Estimated by a model fitted to DFT

compound & method & work per unit area to separate the interface into two free surfaces [J/m2] \\
\hline
rhombohedral PdCoO2 (01-12)/rhombohedral Ni3S2 (01-12) & estimated r2SCAN+rVV10 & 1.95 \\